Estimates, from a fitted model

# ML-estimated Debye temperature [kelvin]; ML-estimated compression modulus [GPa]
MnCoPd 340, 135
Li3ScAs2 420, 52
HfIr 230, 213
Sr2Ba2Br2OF2 210, 40.5
Sn4ScAs 240, 65
CrTe1.472Se0.128 210, 46.6
Pd2.87Au0.13Pb 240, 144
LuCoN2 [Amm2] 410, 191
NaTl2IrCl6 140, 23.0
tetragonal AsOs2 [#129] 330, 270
MnCrAs 310, 86
Ta2Ru3Au2 310, 239
tetragonal TaGePd2 [#139] 190, 179
Ni0.8075Fe0.0425V2Se4 270, 81
tetragonal RbFeP [#129] 240, 27.6
Na1.27Al0.98Si0.73Ga0.014 350, 33.7
DySiRh2 340, 163
PrSbPd 230, 83
LaAg0.291Ga0.679Sb2 240, 63
CaPd2Pb 180, 82
Cd0.98Ni0.02O 340, 149
LaAu0.991Sb1.98Sn0.02 220, 75
BaAg2SiS4 220, 49.6
Ba2Cu2Zn(SeO)2 250, 67
CeSi3Au 330, 106
monoclinic RbNbP2O8 [#14] 330, 26.8
LaAl3Ge 350, 78
tetragonal LaSr0.34Ba0.66NiO4 [#139] 370, 123
tetragonal DyPt2C2 [#139] 260, 185
Fe3Te4 190, 31.8
Tl2BeSiS4 200, 32.9
S15Rh15Pd2 340, 159